# Surrogate-model predictions

Compound  Space group  Case  Functional  Work function [eV]
Fe2Ni7  P-62m, #189  (10-12) surface plane  ML-r2SCAN meta-GGA  4.53
Sr3Zn6In2Cu3  Cmcm  (010) surface  ML-r2SCAN meta-GGA  3.10